Machine-learning estimates, not calculations

{"compound": "TaSe3 (001) [P21/m] on top of NbTe4 (100) [P4/mcc]", "method": "ML-estimated r2SCAN+rVV10", "interface separation energy [J m-2]": 0.33}
{"compound": "Pd (111) [Fm-3m] on top of SrPd5 (0001) [P6/mmm]", "method": "ML-estimated r2SCAN+rVV10", "interface separation energy [J m-2]": 3.38}
{"compound": "P63/mmc Lu(0001) on P4/mmm MnAl(001)", "method": "ML-estimated r2SCAN+rVV10", "interface separation energy [J m-2]": 3.29}
{"compound": "Ni (111)/CeO2 (111)", "method": "ML-estimated r2SCAN+rVV10", "remark": "this method failed a lab check: a work of adhesion's change between two substrates", "work of interfacial separation per unit area [J m-2]": 1.87}
{"compound": "NbSb2 (10-1) [C2/m] on top of Li (100) [Im-3m]", "method": "ML-estimated r2SCAN+rVV10", "interface separation energy [J m-2]": 1.85}
{"compound": "Sb (0001)/BeO (10−10)", "method": "ML-estimated r2SCAN+rVV10", "remark": "this method failed a lab check: a work of adhesion's change between two substrates", "work of interfacial separation per unit area [J m-2]": 0.28}
{"compound": "PbTiO3 (210) [P4mm] on top of LiI (100) [Fm-3m]", "method": "ML-estimated r2SCAN+rVV10", "interface separation energy [J m-2]": 0.92}
{"compound": "ZnCr2O4 (100) [Fd-3m] on top of SrHfO3 (010) [Pnma]", "method": "ML-estimated r2SCAN+rVV10", "interface separation energy [J m-2]": 2.18}
{"compound": "P63/mmc Ta3AlC2(0001) on Pm-3m Ni3Si(111)", "method": "ML-estimated r2SCAN+rVV10", "interface separation energy [J m-2]": 5.19}
{"compound": "ThRh3 (111) [Pm-3m] on top of AuSn (0001) [P63/mmc]", "method": "ML-estimated r2SCAN+rVV10", "interface separation energy [J m-2]": 2.76}
{"compound": "YB2 (11-20) [P6/mmm] on top of RbHoO2 (10-14) [R-3m]", "method": "ML-estimated r2SCAN+rVV10", "remark": "this method failed a lab check: work of separation", "interface separation energy [J m-2]": 1.28}
{"compound": "Fm-3m HoAs(100) on Pm-3m NiAl(110)", "method": "ML-estimated r2SCAN+rVV10", "interface separation energy [J m-2]": 1.55}
{"compound": "LaCu2 (0001) [P6/mmm] on top of TaNi2 (112) [I4/mmm]", "method": "ML-estimated r2SCAN+rVV10", "interface separation energy [J m-2]": 3.57}
{"compound": "Fd-3m ScNi2(111) on P63/mmc Sr(10-11)", "method": "ML-estimated r2SCAN+rVV10", "interface separation energy [J m-2]": 2.23}
{"compound": "Pr (0001) [P63/mmc] on top of MnGa (001) [P4/mmm]", "method": "ML-estimated r2SCAN+rVV10", "interface separation energy [J m-2]": 2.61}
{"compound": "Zr2Ni (110) [I4/mcm] on top of VIr3 (110) [Pm-3m]", "method": "ML-estimated r2SCAN+rVV10", "interface separation energy [J m-2]": 5.62}
{"compound": "Sr4As2O (101) [I4/mmm] on top of GeTe (111) [Fm-3m]", "method": "ML-estimated r2SCAN+rVV10", "interface separation energy [J m-2]": 0.97}
{"compound": "BaSiO3 (001) [P212121] on top of Rb2ZnCl4 (001) [Pnma]", "method": "ML-estimated r2SCAN+rVV10", "interface separation energy [J m-2]": 0.46}
{"compound": "Cu2SiSe3 (010) [Cc] on top of Cu2GeS3 (010) [Cc]", "method": "ML-estimated r2SCAN+rVV10", "interface separation energy [J m-2]": 1.13}
{"compound": "SrHg (111) [Pm-3m] on top of La4Ti3O12 (01-12) [R-3]", "method": "ML-estimated r2SCAN+rVV10", "remark": "this method failed a lab check: work of separation", "interface separation energy [J m-2]": 1.61}
{"compound": "NiSb (10-11) [P63/mmc] on top of TiSi2 (001) [Cmcm]", "method": "ML-estimated r2SCAN+rVV10", "interface separation energy [J m-2]": 2.87}
{"compound": "Fd-3m ScNi2(111) on I4/mmm Na2HgO2(110)", "method": "ML-estimated r2SCAN+rVV10", "remark": "this method failed a lab check: work of separation", "interface separation energy [J m-2]": 3.03}
{"compound": "Nb3Ge (111) [Pm-3n] on top of Pd (111) [Fm-3m]", "method": "ML-estimated r2SCAN+rVV10", "interface separation energy [J m-2]": 4.47}
{"compound": "NiAl (110) [Pm-3m] on top of Ti3B4 (001) [Immm]", "method": "ML-estimated r2SCAN+rVV10", "interface separation energy [J m-2]": 3.1}
{"compound": "V2AlC (0001) [P63/mmc] on top of GaAs (111)B [F-43m]", "method": "ML-estimated r2SCAN+rVV10", "remark": "this method failed a lab check: work of separation", "interface separation energy [J m-2]": 3.46}
{"compound": "LaSe (100) [Fm-3m] on top of Nb2C (201) [Pnma]", "method": "ML-estimated r2SCAN+rVV10", "interface separation energy [J m-2]": 1.89}
{"compound": "TiSi (210) [Pnma] on top of Sr2Ge (100) [Pnma]", "method": "ML-estimated r2SCAN+rVV10", "remark": "this method failed a lab check: work of separation", "interface separation energy [J m-2]": 1.14}
{"compound": "V3Ge (100) [Pm-3n] on top of Ta (100) [Im-3m]", "method": "ML-estimated r2SCAN+rVV10", "interface separation energy [J m-2]": 4.9}
{"compound": "Ba4Sb2O (001) [I4/mmm] on top of IrF3 (10-14) [R-3c]", "method": "ML-estimated r2SCAN+rVV10", "interface separation energy [J m-2]": 2.3}
{"compound": "ThSe (100) [Fm-3m] on top of AlTi4N3 (0001) [P63/mmc]", "method": "ML-estimated r2SCAN+rVV10", "interface separation energy [J m-2]": 2.43}
{"compound": "NiAs (10-10) [P63/mmc] on top of YRh2 (110) [Fd-3m]", "method": "ML-estimated r2SCAN+rVV10", "interface separation energy [J m-2]": 2.88}
{"compound": "Pd7Se2 (001) [P21/c] on top of BaO2 (001) [I4/mmm]", "method": "ML-estimated r2SCAN+rVV10", "remark": "this method failed a lab check: work of separation", "interface separation energy [J m-2]": 0.73}